Surrogate-model predictions for possibly hypothetical materials:

ML-r2SCAN run on barium boron oxide glass (Ba₀.₆B₀.₄O₁.₂) (remark: a learned potential made the glass) finished: zero-frequency dielectric constant = 12
ML-r2SCAN run on cubic Ge12 Mn1(110) (Im3̄m) finished: surface energy per unit area = 0.9 J/m^2
ML-r2SCAN run on Cs2Ca2BeNb2O9 (C2/c), (10-1) surface finished: E_vac − E_VBM = 4.6 eV
ML-r2SCAN run on platinum manganese/a-ZrO₂ stack, interfacial oxygen 2 nm⁻² (remark: a learned potential made the glass; this method failed a lab check) finished: WF_eff = 4.7 eV
ML-PBEsol run on tetragonal Ge1 Pt8 (I4/mmm) finished: electron-phonon resistivity at 300 K = 19 μΩ cm
ML-r²SCAN+rVV10 run on trigonal CaCd₂As₂ (0001) on top of cubic vanadium dihydride (111) (remark: this method failed a lab check) finished: W_sep = 0.9 J/m^2
ML-HSE06 with spin-orbit coupling where it matters, over all directions run on orthorhombic Ga2 O5 Si1 (Pnma), carriers: electrons finished: CBM effective mass = 0.4 mₑ
ML-r²SCAN with HSE06 band edges run on 4H-SiC (0001̄)/Rh₃Te₂ interface (remark: this method failed a lab check) finished: E_c − E_F at the interface = 1.3 eV
ML-r2SCAN run on NaLiZrSe3 (P21/m) finished: m_h* = 0.8 mₑ
ML-r²SCAN+rVV10 with HSE06 band edges run on cubic silicon (100) with a cubic magnesium sulfide (100) overlayer, coincidence cell 2 finished: VBO (MgS − Si) = -2.2 eV
ML-r²SCAN with HSE06's shift run on Al₁₃.₇W₁₁.₆B₁₀.₈O₄₈.₅N₁₅.₃ glass (remark: a learned potential made the glass; this method failed a lab check) finished: estimated E_Tauc = 3.8 eV
ML-r2SCAN run on crystalline Cr3Hf on amorphous Al2O3 (remark: a learned potential made the glass; this method failed a lab check) finished: WF_eff = 3.6 eV
ML-HSE06 run on rhombohedral Ge3 Sb5 Sn3 Sr1 (R3m) finished: estimated electronic band gap = 0.0 eV
ML-r²SCAN+rVV10 with HSE06 band edges run on BeSe (P63mc), interstitial Be (remark: further charges may be stable) finished: trap level E_t − E_v (+/0) = 2.6 eV
ML-r²SCAN+rVV10 run on hexagonal IrAsF₆·3H₂O (P6₃mc) finished: CBM effective mass = 1.4 mₑ
ML-r²SCAN+rVV10 run on rhombohedral Ag1 Bi1 I6 Na2 (R3) finished: CBM effective mass = 0.8 mₑ
ML-r2SCAN run on hexagonal As1 Ba1 O6 P1 (P6̄c2) finished: incompressibility = 127 GPa
ML-r2SCAN run on monoclinic As1 Fe1 S1(101̄) (P2₁/c), from the bulk band edges finished: E_vac − E_VBM = 5.3 eV
ML-r2SCAN run on rhombohedral Co1 Mn1 V6 (R3m) finished: formation energy from the elements = -0.1 eV/atom
ML-r²SCAN with HSE06 band edges run on rhombohedral C1 Si1 (R3m), Cu substituting for Si (Cu_Si), under the most favorable growth conditions for the defect (remark: further charges may be stable) finished: E_form (E_F at midgap) = 4.7 eV
ML-r²SCAN+rVV10 with HSE06 band edges run on monolayer SnSe on As(0001) (remark: this method failed a lab check) finished: E_c − E_F at the interface = 1.0 eV
ML-r²SCAN+rVV10 run on HgTe (Fm-3m), neutral Te vacancy, Te-rich finished: formation energy = 0.7 eV
ML-r2SCAN run on trigonal Ba3 Ca1 Sr8 (P3̄1m) finished: incompressibility = 11 GPa
ML-r²SCAN+rVV10 run on monoclinic Ac1 Br1 I3 Nb1 Te4 (C2/c) finished: modulus of rigidity = 8 GPa
ML-r2SCAN run on hexagonal Cu3 Ir25 La24 Pt2 Sr16 (P6̄2m) finished: modulus of rigidity = 23 GPa
ML-r²SCAN+rVV10 run on Ge-Se-Te glass (33 at.% Se and 32 at.% Te, balance Ge) (remark: a learned potential made the glass) finished: density (d) = 4.9 g/cc
ML-HSE06 with spin–orbit coupling run on junction between GaP₀.₁₈₇₅As₀.₈₁₂₅ and aluminum phosphide (substrate: In₀.₀₁₈Ga₀.₉₈₂As(110)) (remark: this method failed a lab check) finished: CBO (AlP − GaAs₀.₈₁₂₅P₀.₁₈₇₅) = -0.2 eV
ML-r²SCAN+rVV10 run on RbVMoO6 (R3m) finished: estimated electronic band gap = 2.4 eV
ML-DD-RSH-CAM run on triclinic Na2 O13 Si5 Sr2 (P1̄), Br substituting for O (Br_O) (remark: further charges may be stable) finished: trap level E_t − E_v (+/0) = 7.0 eV
ML-r2SCAN run on monoclinic As4 Tc1 (Cc) finished: electronic dielectric permittivity ε_el (r2SCAN meta-GGA) = 20
ML-r²SCAN+D3 run on amorphous Ge22Sb7Ga6Te65 (remark: a learned potential made the glass) finished: energy of formation per atom = 0.0 eV/atom
ML-r2SCAN run on rhombohedral In1 K1 O2(112̄0) (R3̄m), from the bulk band edges finished: E_vac − E_VBM = 4.7 eV